Machine-learning estimates, not calculations

## 2H-molybdenum(IV) sulfide, complex of strontium on the molybdenum site and a copper interstitial defect
estimated DFT-HSE06 results
binding energy (positive if they attract) (Sr_Mo(-2) + Cu_i(+1) → Sr_Mo–Cu_i(-1)): 1.06 eV

## 4H-carborundum, complex of chlorine on the carbon site and a cobalt interstitial defect
ML-DFT-HSE06 results
binding energy (positive if they attract) (between neutral defects): 1.37 eV

## Si (elemental silicon), complex of silver at a substitutional site and selenium at a substitutional site
ML-estimated DFT-HSE06 results
binding energy (positive if they attract) (Ag_Si(0) + Se_Si(+2) → Ag_Si–Se_Si(+2)): 1.24 eV

## β-Ga2O3 [C2/m], Hf on Ga's site next to interstitial Na
surrogate DFT-HSE06 results
binding energy (positive if they attract) (Fermi level at the host's own trapped hole's level): -0.34 eV